Learned estimates of DFT results.

Compound, Functional, Remark, Young's modulus [GPa]
"amorphous TiO2-GeO2-SiO2-Nb2O5 (37.3 mol% GeO2, 8.3 mol% SiO2 and 3.6 mol% Nb2O5, balance TiO2)", ML-r²SCAN+rVV10, a learned potential made the glass, 78